Surrogate-model predictions

Crystal	Symmetry	Case	Functional	Result
α-alumina	R-3c, #167	Si–Na complex (Si_Al–Na_Al)	ML-predicted HSE06 hybrid DFT	binding energy (positive if they attract) (Na_Al(-2) + Si_Al(-1) → Na_Al–Si_Al(-3)) -0.21 eV
4H-silicon carbide	-	C–F complex (C_i–F_C)	ML-estimated HSE06 hybrid DFT	binding energy (positive if they attract) (F_C(+1) + C_i(+1) → F_C–C_i(+2)) 2.88 eV
monoclinic HfO2	P21/c	interstitial Be next to interstitial C	ML-predicted HSE06 hybrid DFT	binding energy (positive if they attract) (Be_i(+2) + C_i(0) → Be_i–C_i(+2)) 0.81 eV
GaN (gallium nitride)	-	S–Na complex (S_N–Na_Ga)	surrogate HSE06 hybrid DFT	binding energy (positive if they attract) (Fermi level at mid-gap) 1.26 eV